Machine-learning estimates, not calculations

| Compound | Method | Remark | Work of separation [J/m²] |
|---|---|---|---|
| Fm-3m SrTe (100) covered by Pnma LaGaO3 (110) | ML-predicted r²SCAN+rVV10 | - | 0.69 |
| Fd-3m ZrW2(110) on Pbcn BiVO4(010) | ML-predicted r²SCAN+rVV10 | this method failed a lab check: work of separation | 2.58 |
| Fd-3m Mg2GeO4 (110) covered by Imma NiFe2O4 (100) [spinel (110)] | ML-predicted r²SCAN+rVV10 | - | 4.62 |
| P213 RhSi (110) covered by Pbcn W2C (010) | ML-predicted r²SCAN+rVV10 | - | 3.87 |
| Fm-3m KH (100) covered by Ibam SiSe2 (010) | ML-predicted r²SCAN+rVV10 | - | 0.2 |
| Fm-3m Pb(111) on C2/m ZnV2O6(001) | ML-predicted r²SCAN+rVV10 | this method failed a lab check: work of separation | 0.38 |
| P63/mmc Na3As (0001) covered by F-43m GaSb (100) | ML-predicted r²SCAN+rVV10 | - | 0.94 |
| P-3m1 CaMg2Sb2 (10-11) covered by R3c LiTaO3 (11-20) | ML-predicted r²SCAN+rVV10 | - | 1.12 |
| Pmmn Cu3Al (100) covered by Pm-3m YAg (100) | ML-predicted r²SCAN+rVV10 | - | 2.76 |
| Pm-3m TmMg(100) on P-421m AgYTe2(100) | ML-predicted r²SCAN+rVV10 | this method failed a lab check: work of separation | 1.89 |
| P42/mnm TiO2 (100) covered by P63/mmc Pr (0001) | ML-predicted r²SCAN+rVV10 | this method failed a lab check: work of separation | 1.91 |
| I41/a SrMoO4 (001) covered by Im-3m Ta (100) | ML-predicted r²SCAN+rVV10 | this method failed a lab check: work of separation | 1.89 |
| Pm-3m ScRh3 (100) covered by Pm-3m TbZn (110) | ML-predicted r²SCAN+rVV10 | - | 4.12 |
| Sb(0001) on B-ended AlB2(0001) (aluminium diboride structure) | ML-predicted r²SCAN+rVV10 | this method has passed no lab check, and failed one on pairs that react | 0.51 |
| Fd-3m LuRh2 (111) covered by P6/mmm TiB2 (0001) | ML-predicted r²SCAN+rVV10 | - | 5.93 |
| P-6m2 WC (10-11) covered by Pnma Cr3C2 (001) | ML-predicted r²SCAN+rVV10 | - | 5.37 |